Estimates for ideal, clean interfaces

I4/mmm WSi<sub>2</sub>(110) covered by P6<sub>3</sub>/mmc Ti<sub>2</sub>AlC(0001) by ML-r²SCAN+rVV10 → work of separation 4.96 J/m2
film of Cu(111) on fluorite-type PbF<sub>2</sub>(110) by ML-r²SCAN+rVV10 (remark: this method failed a lab check: a work of adhesion's change between two substrates) → work of separation 0.51 J/m2
P4/nmm LaOBr(001) covered by R-3m RbHoO<sub>2</sub>(0001) by ML-r²SCAN+rVV10 → work of separation 0.19 J/m2
Fm-3m PtIn2(111) on R-3m RbLaO2(10-14) by ML-r²SCAN+rVV10 (remark: this method failed a lab check: work of separation) → work of separation 0.76 J/m2